Estimates for ideal, clean interfaces

compound; functional; remark; work of separation [J/m²]
Fm-3m Ac(110) on Pnma NiGe(101); ML-predicted r2SCAN+rVV10; -; 2.6
CaO2H2(0001)/LaOS(111) junction; ML-predicted r2SCAN+rVV10; -; 0.6
Ra(110)/ZnCN2(110) junction; ML-predicted r2SCAN+rVV10; this method failed a lab check: work of separation; 0.9
InTe(111)/Dy2O2Te(103) junction; ML-predicted r2SCAN+rVV10; this method failed a lab check: work of separation; 0.6